Surrogate-model predictions

## cubic HfRu (110) grown on cubic Ni$_3$Si (110)
ML-r2SCAN+rVV10 results
ideal work of separation (W$_{sep}$): 4.5 J m⁻²

## cubic YPt$_3$ (100) grown on orthorhombic CrB (111)
ML-r2SCAN+rVV10 results
ideal work of separation (W$_{sep}$): 4.1 J m⁻²

## orthorhombic MoGe$_2$ (100) grown on orthorhombic TaB (010)
ML-r2SCAN+rVV10 results
ideal work of separation (W$_{sep}$): 4.1 J m⁻²

## cubic Ir$_2$P (100) grown on tetragonal ScPO$_4$ (110)
ML-r2SCAN+rVV10 results
remark: this method failed a lab check: work of separation
ideal work of separation (W$_{sep}$): 1 J m⁻²

## Pnma IrGe(101) on Cmcm TiSi2(001)
ML-r2SCAN+rVV10 results
ideal work of separation (W$_{sep}$): 3.3 J m⁻²

## V(110) on CaTiO3(001) (orthorhombic perovskite structure)
ML-r2SCAN+rVV10 results
remark: this method failed a lab check: a work of adhesion's change between two substrates
separation work: 2.5 J m⁻²

## tetragonal Gd$_2$BiO$_2$ (001) grown on cubic TbZn (110)
ML-r2SCAN+rVV10 results
ideal work of separation (W$_{sep}$): 2.1 J m⁻²

## Fm-3m Au(110) on Fm-3m Na2S(111)
ML-r2SCAN+rVV10 results
remark: this method failed a lab check: work of separation
ideal work of separation (W$_{sep}$): 0.9 J m⁻²

## Fm-3m Ni(100) on Fm-3m HfN(100)
ML-r2SCAN+rVV10 results
ideal work of separation (W$_{sep}$): 3.4 J m⁻²

## hexagonal Zr (10-11) grown on tetragonal NbGa$_3$ (001)
ML-r2SCAN+rVV10 results
ideal work of separation (W$_{sep}$): 3.5 J m⁻²

## orthorhombic ZrSi$_2$ (010) grown on orthorhombic MgTi$_2$O$_5$ (110)
ML-r2SCAN+rVV10 results
remark: this method failed a lab check: work of separation
ideal work of separation (W$_{sep}$): 2 J m⁻²

## Fm-3m Co(110) on F-43m BN(100)
ML-r2SCAN+rVV10 results
remark: this method failed a lab check: work of separation
ideal work of separation (W$_{sep}$): 4.4 J m⁻²

## cubic ZrRh$_3$ (111) grown on cubic Nb (111)
ML-r2SCAN+rVV10 results
ideal work of separation (W$_{sep}$): 4.6 J m⁻²

## Pbcn W2C(010) on Pm-3m PrCd(110)
ML-r2SCAN+rVV10 results
ideal work of separation (W$_{sep}$): 3.4 J m⁻²

## P4/mmm NbRu(111) on Pm-3m CuAu3(110)
ML-r2SCAN+rVV10 results
ideal work of separation (W$_{sep}$): 3.9 J m⁻²

## hexagonal ZnO (0001)A grown on trigonal HfSe$_2$ (0001)
ML-r2SCAN+rVV10 results
ideal work of separation (W$_{sep}$): 0.9 J m⁻²

## cubic Cu$_3$Au (100) grown on SnSe (010) (Cmcm)
ML-r2SCAN+rVV10 results
remark: this method failed a lab check: work of separation
ideal work of separation (W$_{sep}$): 1.4 J m⁻²

## P63/mmc Pt2Si3(0001) on Fm-3m Pb(100)
ML-r2SCAN+rVV10 results
ideal work of separation (W$_{sep}$): 1.6 J m⁻²

## cubic Nb (111) grown on tetragonal LaSF (001)
ML-r2SCAN+rVV10 results
remark: this method failed a lab check: work of separation
ideal work of separation (W$_{sep}$): 1.8 J m⁻²

## cubic LaNi$_2$ (100) grown on rhombohedral Ni$_3$C (11-23)
ML-r2SCAN+rVV10 results
ideal work of separation (W$_{sep}$): 3.8 J m⁻²

## Zr (0001)/β-silicon nitride-type Si$_3$N$_4$ (0001) interface
ML-r2SCAN+rVV10 results
remark: this method failed its lab check
separation work: 3.6 J m⁻²

## hexagonal AuSn (10-10) grown on orthorhombic AlInN$_2$ (110) [wurtzite (10-10)]
ML-r2SCAN+rVV10 results
remark: this method failed a lab check: work of separation
ideal work of separation (W$_{sep}$): 1.6 J m⁻²

## cubic Mo (111) grown on rhombohedral RbYS$_2$ (10-14)
ML-r2SCAN+rVV10 results
remark: this method failed a lab check: work of separation
ideal work of separation (W$_{sep}$): 1.4 J m⁻²

## cubic Ag (100) grown on rhombohedral RbErS$_2$ (0001)
ML-r2SCAN+rVV10 results
remark: this method failed a lab check: work of separation
ideal work of separation (W$_{sep}$): 0.3 J m⁻²

## I4/mcm Mo5Si3(110) on P-3m1 SiTe2(0001)
ML-r2SCAN+rVV10 results
ideal work of separation (W$_{sep}$): 2.6 J m⁻²

## rhombohedral MoS$_2$ (0001) grown on cubic GeTe (100)
ML-r2SCAN+rVV10 results
ideal work of separation (W$_{sep}$): 0.3 J m⁻²

## cubic Fe (100) grown on cubic Si (100)
ML-r2SCAN+rVV10 results
remark: this method failed a lab check: work of separation
ideal work of separation (W$_{sep}$): 4.1 J m⁻²

## orthorhombic CuTe (001) grown on cubic GaP (111)A
ML-r2SCAN+rVV10 results
remark: this method failed a lab check: work of separation
ideal work of separation (W$_{sep}$): 0.4 J m⁻²

## Fm-3m ErSb(100) on P4/nmm AcOCl(001)
ML-r2SCAN+rVV10 results
remark: this method failed a lab check: work of separation
ideal work of separation (W$_{sep}$): 0.8 J m⁻²

## cubic Ag (110) grown on monoclinic Nb$_2$Se (001)
ML-r2SCAN+rVV10 results
ideal work of separation (W$_{sep}$): 1.2 J m⁻²

## Cd (0001)/NiSi (210) interface
ML-r2SCAN+rVV10 results
remark: this method has passed no lab check, and failed one on pairs that react
separation work: 1.8 J m⁻²

## cubic LaSb (100) grown on monoclinic MoO$_2$ (010)
ML-r2SCAN+rVV10 results
ideal work of separation (W$_{sep}$): 1.2 J m⁻²